Br7Cl2ILi10 in C2/m, No. 12 was studied in ML-r2SCAN+rVV10, where its hole effective mass equals 1.61 mₑ. Within ML-DFT-r2SCAN, O3PbPdSr in C2/m, No. 12 is found to have a hole effective mass of 1.30 mₑ.